Q: What does ML-DFT (r2SCAN) give for NaHg2AlF6 in R-3?
A: The m_h* is 4.3 m0.

Q: What does ML-DFT (r2SCAN) give for Ti2SnAl in P4/mmm?
A: The elastic shear modulus is 65 GPa.

Task: estimate the ML-r2SCAN+rVV10 result for C13H8F2N4Se in C2/c.
Answer: electron effective mass 5.7 m0

Q: What does ML-DFT (r2SCAN) give for Nb5O6 in P63/mcm (remark: without LO-TO splitting)?
A: The ω_max(Γ) is 646 cm^-1.

Q: What does ML-RPBE give for the (111) HfNiAu surface in Cmcm?
A: The energy of hydrogen adsorption with the revised Perdew–Burke–Ernzerhof (RPBE) functional is -0.44 eV.

Task: estimate the ML-DFT (r2SCAN) result for VPd6Ag5 in Cmmm.
Answer: predicted band gap 0.00 eV

Q: What does ML-DFT (r2SCAN) give for Er5Si3/GaSb(001)?
A: The areal energy density of the interface is -0.34 J/m^2.

Q: What does ML-r2SCAN+rVV10 give for Li2In2SiS6 in P21/c (remark: without LO-TO splitting)?
A: The ω_max(Γ) is 571 cm^-1.

Task: estimate the ML-DFT (r2SCAN) result for BaSr2WN4 in Pbca.
Answer: formation energy -1.18 eV atom⁻¹

Task: estimate the ML-r2SCAN+rVV10 with HSE06 band edges result for Pnnm FeAs2(101) on P4/nmm BiOI(001), fit 2.
Answer: E_v(FeAs2) - E_v(BiOI) 1.84 eV

Q: What does ML-DFT (r2SCAN) give for the (331) Rh2TaAl surface in Fm-3m?
A: The E_surf is 1.92 J/m^2.

Q: What does ML-r2SCAN+rVV10 give for the (0001) Rb2S surface in P63/mmc?
A: The ionization energy is 2.28 eV.

Task: estimate the ML-r2SCAN+rVV10 with HSE06 band edges result for a vacancy on the manganese sublattice in Cu2MnSnTe4 in P-1 (under the most favorable growth conditions for the defect) (remark: further charges may be stable).
Answer: defect formation energy at mid-gap 0.37 eV

Task: estimate the ML-DFT (r2SCAN) result for MgRu6P4 in P-3m1 (remark: without LO-TO splitting).
Answer: ω_max(Γ) 441 cm^-1

Q: What does ML-DFT (r2SCAN) give for Cl solute in Ag at 400 K?
A: The free energy of solute segregation to grain boundaries is -0.54 eV.

Q: What does ML-DFT (r2SCAN) give for the amorphous SiO2–crystalline Cr3W interface (remark: a learned potential made the glass)?
A: The rigid work of separation is 2.04 J/m^2.